Estimates, from a fitted model

For each compound: ML-estimated Young's modulus [GPa]; ML-estimated enthalpy of formation [eV/at.]; ML-estimated highest phonon frequency [cm⁻¹]; ML-estimated polycrystalline shear modulus [GPa]
Y2Co1.36Fe15.64N3.1: 188, -0.24, 536, 71
Ta0.62Cr0.38C: 440, -0.50, 695, 183
P0.027Pt0.973: 154, 0.01, 229, 59
Ta0.3234Nb0.0066Fe0.335Al0.335: 247, -0.33, 420, 95
Ti0.78W0.22C: 504, -0.8, 716, 214
NaTeO12N4: 25.5, -0.55, 1557, 10.1
Re3Si2: 312, -0.27, 465, 119
Gd5Al12In5Fe4Si6: 133, -0.43, 409, 54
CeGa3Co6Pd3: 152, -0.38, 291, 54
GeC (Pnma): 353, 0.15, 795, 157
CrMn: 190, -0.10, 249, 79
Hf0.9Zr0.1: 134, -0.07, 137, 52
MnP2: 305, -0.46, 496, 130
Mg3Ga0.05Bi0.49Sb1.45Te0.01 (P-3m1): 38.5, -0.46, 256, 14.8
Ni0.44Cu0.56 (Fm-3m): 169, -0.01, 289, 62
Ni4Sb11.5Sn0.5: 112, -0.17, 229, 42.9
Y0.1Zr0.9O1.926: 215, -3.8, 742, 83
Ge2Cu: 104, 0.02, 246, 39.4
C3NPr2V2: 224, -0.72, 912, 90
ScGaTeO6: 242, -2.3, 763, 91
Ca6Mn2As6H: 76, -1.0, 612, 31.9
Ni(GaC)2: 168, 0.06, 955, 66
Dy5Cd5Al12Fe4Si6: 151, -0.40, 415, 60
Na2P29: 39.9, -0.10, 566, 16.0